Please note that all values here are machine-learned estimates of the indicated method's results, not actual calculations or measurements. Some random noise has been added.

Within surrogate HSE, the E_bind for neutral defects (energy cost of separating the pair) for the (Cr_Si + Na_i) complex in Si-I comes to 1.5 eV.
The surrogate HSE value of the binding energy (positive if they attract) (between neutral defects) for a complex of a substitutional Be atom and a substitutional Ni atom (Be_{Ge}–Ni_{Ge}) in α-Ge is -0.24 eV.
The surrogate HSE value of the Eb (neutral pair from neutral constituents, positive if bound) for As on Si's site next to interstitial S in diamond cubic Si (Fd-3m) is about 0.3 eV.
For carbon at an interstitial site attached to the Mg2V cluster in diamond-cubic germanium (Fd$\bar{3}$m), the trapping energy (energy released when the neutral cluster binds one more neutral interstitial) expected from surrogate HSE is 4.0 eV.
For reference, the surrogate HSE pairing energy for neutral pair from neutral constituents (isolated defects minus complex) for the Cr_i-Au_Ge complex in Ge (germanium) is about 1.6 eV.
Method: surrogate HSE; property: binding energy of the complex (neutral defects, > 0 is attractive); structure: La on Ge's site next to interstitial F in diamond-cubic Ge (Fd-3m); value: about 1.5 eV.
The value we adopt for the surrogate HSE trap binding energy (last interstitial only, all species neutral, positive if trapped) of the molybdenum interstitial attached to a cluster of two C substituted next to a vacancy in Si is about 3.6 eV.
With exchange and correlation described by surrogate HSE, the total neutral-cluster binding energy for a vacant site bordered by one Ge and two As in substitutional positions in diamond cubic Si (Fd-3m) is about 3.80 eV.
Checked the surrogate HSE binding energy Eb for neutral pair from neutral constituents (> 0 is attractive) for the H–Zr complex (H(Si)–Zr(Si)) in elemental silicon and got 2.8 eV.
Checked the surrogate HSE association energy for neutral defects (energy cost of separating the pair) for a defect pair of interstitial Mn and a Sr substitutional in diamond-cubic germanium and got 2.0 eV.
Note that the surrogate HSE association energy (positive if bound) for neutral defects for nickel substituting for germanium paired with vanadium substituting for silicon in zinc-blende SiGe (ordered alloy phase) is 1.8 eV.
Surrogate HSE puts the incremental binding energy (separate cluster and interstitial minus the combined complex, all neutral) for the complex formed when one hydrogen atom in an interstitial position joins a single Mg2V defect in Ge at 1.7 eV.
Surrogate HSE puts the trapping energy (energy released when the neutral cluster binds one more neutral interstitial) for one cobalt atom in an interstitial position trapped by a vacancy whose nearest neighbours include three Mg in Ge at 2.4 eV.
For Co at an interstitial site next to C at an interstitial site in germanium (Ge), surrogate HSE gives the binding energy of the complex for neutral pair from neutral constituents (> 0 is attractive) as 1.5 eV.
Entry for carbon at an interstitial site bound to a single Sb4V defect in Si: surrogate HSE interstitial trapping energy (energy before capture minus energy after, neutral charge states throughout) = 1.2 eV.
